Estimated by a model fitted to DFT

estimated r2SCAN+rVV10 run on Cu3Au(111)/Ta2C(0001) (anti-CdI2 structure) stack (remark: this method has passed no lab check, and failed one on pairs that react) finished: ideal work of separation (W_sep) = 4.32 J m⁻²
estimated r2SCAN+rVV10 run on Au(001) on N-ended Ta2N(0001) (ε-Fe2N structure) (remark: this method has passed no lab check, and failed one on pairs that react) finished: ideal work of separation (W_sep) = 1.53 J m⁻²
estimated r2SCAN+rVV10 run on LaMg(100)/Mn2Au(110) finished: separation work = 2.19 J m⁻²
estimated r2SCAN+rVV10 run on Pb(001)/ReB2(10−10) (rhenium diboride structure) stack (remark: this method has passed no lab check, and failed one on pairs that react) finished: ideal work of separation (W_sep) = 2.09 J m⁻²